# Properties predicted by machine learning for materials that may not exist

1. LaIr2 on Si(111), with segregated N: ML-r2SCAN meta-GGA interfacial energy -0.77 J m-2
2. Im-3m Nb(110) on P63/mmc Ru(0001): ML-r²SCAN+rVV10 (remark: this method failed a lab check) work of separation (WoS) 5.55 J m-2
3. rock-salt CdO, Tm_Cd center: ML-HSE06 hybrid DFT (remark: further charges may be stable; 4f levels left out) transition level ε(+/0) measured from the VBM 0.95 eV
4. GaAs1−xPx (x = 0.1875)/GaP1−xSbx (x = 0.3125) grown on GaAs(001): ML-HSE06 + spin-orbit coupling (remark: this method failed a lab check) VBO (GaAs0.8125P0.1875 relative to GaP0.6875Sb0.3125) -0.22 eV
5. Ag4Ca3Ba3 [Amm2, #38]: ML-r2SCAN meta-GGA bulk modulus B0 24.0 GPa
6. MgLa2Ca2C9 [Pn-3m, #224]: ML-r2SCAN meta-GGA estimated bandgap energy 0.62 eV
7. Cu2TlRbO2 [P-4m2, #115]: ML-r²SCAN+U effective mass of electrons 0.67 mₑ
8. In4Pd3Sc3 [I-43d, #220]: ML-r²SCAN, quasi-harmonic to first order average linear CTE at 300 K (r2SCAN) 14.7 ppm/K
9. non-crystalline S33Te30Sn27Se10: ML-r²SCAN with HSE06's shift (remark: a learned potential made the glass; this method failed a lab check) estimated Tauc bandgap Eg 0.68 eV
10. non-crystalline Ta2O5-TiO2-SrO (41.8 mol% Ta2O5 and 9.9 mol% SrO, balance TiO2): ML-r²SCAN+rVV10 (remark: a learned potential made the glass) Young's modulus 95 GPa
11. Zr2Si deposited on O-terminated diamond(111): ML-r2SCAN meta-GGA interfacial energy -5.61 J m-2
12. amorphous Al60Si37Zr3 oxide: ML-r²SCAN with HSE06's shift (remark: a learned potential made the glass; this method failed a lab check) estimated Tauc bandgap Eg 5.91 eV
13. BaTiO3/BaSnxTi1−xO3 (x = 0.25) grown on KNbO3(001): an ML model of a dielectric-dependent hybrid + spin-orbit coupling (remark: this method failed a lab check) VBO (BaTiO3 relative to BaSn0.25Ti0.75O3) 0.34 eV
14. crystalline Re3Ti/a-Al2O3 interface: ML-r2SCAN meta-GGA (remark: a learned potential made the glass) rigid work of separation 2.87 J m-2
15. (001) AuY2Si3 surface [Fmmm, #69]: ML-r2SCAN meta-GGA E_surf 1.50 J m-2
16. Pnnm NiSb2(101)/R-3m GeSb2Te4(0001) stack: ML-r²SCAN+rVV10 with HSE06 band edges (remark: this method failed a lab check) Schottky barrier Φn 0.06 eV
17. Cu(110)/1L-SnSe2: ML-r²SCAN+rVV10 unrelaxed W_sep 3.69 J m-2
18. Rh2Si deposited on CdS(10-10): ML-r2SCAN meta-GGA interfacial energy 1.24 J m-2
19. Cmc21 Rb2S3(100)/Cmcm Gd3NbO7(100): ML-r²SCAN+rVV10 with HSE06 band edges (remark: 4f levels left out) VBO (Rb2S3 relative to Gd3NbO7) 2.04 eV
20. non-crystalline Te75Ga19Sb6: an ML model of a learned potential density ρ 5.55 g/cc
21. Zn3Ca2Ba3O8 [R3, #146], v_O center, in the growth that favours it most: ML-r²SCAN with HSE06 band edges (remark: further charges may be stable) formation energy with the Fermi level at midgap 0.87 eV
22. VGaO4 [P-6m2, #187]: ML-HSE06 hybrid DFT ε_inf 3.42
23. Zr3Ir2Ge3 [C2/m]: ML-r2SCAN meta-GGA modulus of elasticity in shear 74 GPa
24. Pd13Co7Fe3Sc2 [C2/m, #12]: ML-r2SCAN meta-GGA intrinsic resistivity at 300 K 11.2 micro-ohm cm
25. CaMgO2 [R-3m, #166]: ML-r²SCAN, without spin-orbit coupling, averaged at 300 K, over all directions average hole effective mass 1.71 mₑ
26. NbPF10 [P-1], (01-4) surface, from the bulk band edges: ML-r²SCAN+rVV10 ionisation energy 10.59 eV
27. SnPdTe2 [P4/mmm, #123]: ML-r²SCAN+rVV10 bulk modulus B0 74 GPa
28. amorphous Si37La35Te21Ti7 oxide: ML-r2SCAN meta-GGA (remark: a learned potential made the glass) εs 14.3
29. C15H11IO2S [P-1]: ML-r2SCAN meta-GGA effective mass of electrons 6.3 mₑ
30. amorphous As51Sr33Sc16 oxide: ML-r2SCAN meta-GGA (remark: a learned potential made the glass) E_form -2.64 eV per atom
31. CuGeSe [Pbcn, #60]: ML-HSE06 hybrid DFT estimated bandgap energy 0.28 eV
32. GaInY2Te6 [Pnma, #62]: ML-r²SCAN+rVV10 bulk modulus B0 31.9 GPa